OK so Nb₃F₇ has an ML-estimated melting point of 1100 kelvins.